Formula, Space group, System, Theory, Remark, Result
Ta₁₈.₂Sn₆.₃In₅Ga₁.₉O₆₈.₆ glass, -, -, ML-r²SCAN+rVV10, a learned potential made the glass, ΔE_form -2.60 eV per atom
Bi₃Dy₄Te (001) surface, #139, -, ML-r²SCAN+rVV10, -, surface formation energy 0.67 J m⁻²
Mg3Zn2Cd4F18, Cm, -, ML-r²SCAN0, without LO-TO splitting, top zone-centre optical mode 549 1/cm
largely disordered Sc3Ir on amorphous HfO2, -, -, ML-r2SCAN, a learned potential made the glass, work of separation with slabs frozen at the interface geometry 4.24 J m⁻²
barium zinc tungstate, #198, -, ML-r2SCAN, -, compression modulus 122 GPa
Sn₄Cu₃Ga₃Ca₃, #14, -, ML-r2SCAN, -, intrinsic resistivity at 300 K 31.6 uOhm cm
SnRb₂As₂O₆ (101̄0) surface, #164, from the bulk band edges, ML-HSE06, -, ionization potential (IP) 5.94 eV
InAu₂IrZr₂, #38, -, ML-r2SCAN, -, formation energy -0.64 eV per atom
cubic Li₂S (111)/cuprite Cu₂O (110) stack, -, -, ML-r²SCAN+rVV10, this method failed a lab check, interface separation energy 1.25 J m⁻²
SiB₀.₀₈₃C₀.₁₉₄N₀.₁₁₁ glass (density 2.429 g/cm³), -, -, ML-r²SCAN+rVV10, a learned potential made the glass, Young's modulus 145 GPa
Sb8Se9S3, P-1, Zn on Sb's site, "an ML model of the study of a defect (r²SCAN+rVV10, against HSE06's band edges)", further charges may be stable, defect formation energy at mid-gap under the most favorable growth conditions 0.65 eV
amorphous SiO2/HfO2 with an oxide layer of 50% Ce and 50% Ca, -, -, ML-r2SCAN, a learned potential made the glass; this method failed a lab check; the HfO2 is largely crystalline, gate threshold voltage shift -0.633 V
FrY₃Se₂O₁₄H₆, #166, -, ML-HSE06, -, high-frequency dielectric constant 2.80
amorphous Sn48Ga45Zr7 oxide, -, -, ML-r2SCAN, a learned potential made the glass, DC dielectric constant 13.9
Zr₃Ca₂S₈, #45, -, ML-r²SCAN+rVV10, -, effective mass of electrons 0.83 mₑ
Sn₇Ag₁₂Cu₁₂Ba, #187, -, ML-r2SCAN, -, formation energy 0.00 eV per atom